Task: estimate the ML-r²SCAN+rVV10 result for a (11-26) slab of AlSbTeZn (space group R3m, no. 160).
Answer: surface energy σ 0.7 J/m²

Task: estimate the ML-r²SCAN+rVV10 result for amorphous Sb49Si17Sn6S28 (remark: a learned potential made the glass).
Answer: density 4.5 g/cm3

Q: What does ML-r2SCAN meta-GGA give for the crystalline Zr3NbN4/ZrO2 interface (remark: a learned potential made the glass; this method failed a lab check)?
A: The gate electrode EWF is 3.5 eV.

Task: estimate the ML-r2SCAN meta-GGA result for GaN(10-10) covered by VNi2Ga.
Answer: interface energy E_int 1.5 J/m²